Q: What does ML-HSE06 + spin-orbit coupling give for Al0.75Ga0.25As/AlAs0.0625P0.9375 on GaP(001) (remark: this method failed a lab check)?
A: The hole barrier from the first layer into the second is 0.82 eV.

Task: estimate the ML-HSE06 + spin-orbit coupling result for InxAl1−xAs (x = 0.6875)/InxGa1−xP (x = 0.625), (001) orientation, at the in-plane lattice constant of InP (remark: this method failed a lab check).
Answer: hole barrier from the first layer into the second 0.19 eV

Task: estimate the ML-HSE06 + spin-orbit coupling result for InxAl1−xAs (x = 0.125)/GaAs1−xPx (x = 0.4375), (001) orientation, at the in-plane lattice constant of Al0.375Ga0.625As (remark: this method failed a lab check).
Answer: hole barrier from the first layer into the second -0.32 eV

Task: estimate the ML-HSE06 + spin-orbit coupling result for InxGa1−xAs (x = 0.875)/AlAs1−xSbx (x = 0.5625), (001) orientation, at the in-plane lattice constant of GaSb (remark: this method failed a lab check).
Answer: hole barrier from the first layer into the second 0.00 eV

Task: estimate the ML-HSE06 + spin-orbit coupling result for Al0.1875Ga0.8125As/Al0.9375Ga0.0625As0.5Sb0.5 on InP(001) (remark: this method failed a lab check).
Answer: hole barrier from the first layer into the second 0.09 eV

Task: estimate the ML-HSE06 + spin-orbit coupling result for GaAs1−xPx (x = 0.9375)/GaP, (001) orientation, at the in-plane lattice constant of InP (remark: this method failed a lab check).
Answer: hole barrier from the first layer into the second 0.02 eV

Task: estimate the ML-HSE06 + spin-orbit coupling result for Ge0.96875Sn0.03125/Si on Si0.25Ge0.75(001) (remark: this method failed a lab check).
Answer: hole barrier from the first layer into the second 0.74 eV

Q: What does ML-HSE06 + spin-orbit coupling give for GaAs1−xPx (x = 0.125)/HgxMg1−xS (x = 0.125), (110) orientation, at the in-plane lattice constant of Ge (remark: this method failed a lab check)?
A: The hole barrier from the first layer into the second is 2.10 eV.